At the ML-r2SCAN+D3 level, As₀.₄₇S₀.₃₇Se₀.₁₆ glass (remark: a learned potential made the glass) shows a formation energy of -0.03 eV/atom. According to ML-r2SCAN+rVV10 with HSE06 band edges, the Pm3̄m ThRh₃(110)/F4̄3m ZnS(110) interface (remark: this method failed a lab check) has an electron barrier of 1.54 eV.